Surrogate-model predictions

| Compound | Symmetry | System | Theory | Complex binding energy for Mn(Hf)[1-] + V(Hf)[1-] ⇌ (Mn(Hf)-V(Hf))[2-] (positive means attraction) [eV] |
|---|---|---|---|---|
| monoclinic HfO2 | P21/c | Mn on Hf's site next to a vacancy of Hf | surrogate HSE06 hybrid DFT | 0.77 |